Estimates, from a fitted model

For each compound: ML-estimated energy gap [eV]; ML-estimated volume per atom V₀ [Å³ per atom]; ML-estimated high-frequency relative permittivity; ML-estimated bulk modulus [gigapascals]
Ca3Fe3Ga2P6O24 3.22, 11.95, 2.9, 87
NbN11H16C12 2.89, 10.26, 3.0, 11.1
In0.756Fe0.084O 1.89, 14.15, 5.0, 140
Rb2Cd12Ag10Mn3Se21 1.37, 25.3, 6.9, 42.7
LiInSn0.8Ge0.2 0.25, 23.8, 18, 41.7
Ge0.95Ti0.05Se2 (space group P21/c) 1.95, 28.2, 6.5, 16.2
Sr3BiSe3F3 1.44, 22.8, 6.1, 52
Lu5InS9 2.47, 23.3, 5.8, 75